Estimates, from a fitted model

Note that the room-temperature ML-estimated ionization energy of GeO is 6.0 eV.